Estimated by a model fitted to DFT

Compound	Functional	Remark	Work of interfacial separation [J/m^2]
Pm-3m YbPd(110) on Imma Zn2SnO4(010) [spinel (110)]	ML-estimated r2SCAN+rVV10	this method failed a lab check: work of separation	3.19
Fm-3m Pb(110) on F-43m BAs(110)	ML-estimated r2SCAN+rVV10	this method failed a lab check: work of separation	1.12